{"formula": "TaN(100)/1L SnO junction", "xc": "ML-r2SCAN+rVV10 with HSE06 band edges", "remark": "this method failed a lab check", "Schottky barrier Φn [eV]": 1.52}
{"formula": "amorphous S74Al26 oxynitride with 20% N", "xc": "ML-r2SCAN+rVV10", "remark": "a learned potential made the glass", "mass density ρm [g/cc]": 2.96}
{"formula": "ZnAgPS4", "sg": "Pna21", "case": "rhodium incorporated on the zinc sublattice (RhZn)", "xc": "ML-r2SCAN with HSE06 band edges", "remark": "further charges may be stable", "(+1/0) defect level above the top of the valence band [eV]": 0.77}
{"formula": "NbRhF8", "sg": "P2221", "xc": "ML-r2SCAN+rVV10", "mh* [m0]": 18.9}
{"formula": "interface of β-Al1.5In0.25Ga0.25O3 with β-Al0.25In0.25Ga1.5O3 (substrate: β-AlIn0.25Ga0.75O3(−201))", "xc": "an ML model of a dielectric-dependent hybrid with spin–orbit coupling", "remark": "this method failed a lab check", "conduction band lineup (β-Al0.25In0.25Ga1.5O3 measured from β-Al1.5In0.25Ga0.25O3) [eV]": -0.88}
{"formula": "F-43m AlAs(111)B on I-42d AgInSe2(101)", "xc": "ML-r2SCAN+rVV10 with HSE06 band edges", "valence band lineup (AlAs measured from AgInSe2) [eV]": 0.14}
{"formula": "AgErBaS3", "sg": "C2/m", "xc": "ML-DFT (r2SCAN)", "static dielectric constant κ": 16.5}
{"formula": "amorphous B71Si21Ge8 oxide", "xc": "ML-r2SCAN with HSE06's shift", "remark": "a learned potential made the glass; this method failed a lab check", "predicted Eg (Tauc) [eV]": 6.92}